| formula | space group | case | functional | remark | result |
|---|---|---|---|---|---|
| tetragonal HgPbHf2O6 | I4mm, #107 | - | ML-r²SCANh | without LO-TO splitting | top optical phonon 794 cm⁻¹ |
| triclinic Ag2Br4CuDy2O15 (011) | P-1, no. 2 | from the bulk band edges | ML-HSE06 | 4f levels left out | ionization potential 7.8 eV |